Estimates, from a fitted model

# ML-estimated formation enthalpy [eV/atom]
Zr₃V₂O₅: -2.79
Cs₂Cr₂Sb₂Te₇ (space group Imm2, #44): -0.51
In₀.₉₅Pd₁.₀₅: -0.65
Ca₃As₂O₈: -2.61
Na₅TlO₄: -1.40
SrGaSiO₄F: -3.15
SrAg₃I₅: -0.85
ErSCl: -2.47
Mo₀.₄₅Pt₁.₅₅: -0.22
TmCoFe₅O₁₀ (space group P2₁/c, #14): -2.04
CeAg₃I₃Cl₃: -1.19
NaRh: 0.10
Cs2S3O10: -1.79
Ba₄MoN₄Cl₂: -1.49
MnW₃: 0.05
NdIO: -2.98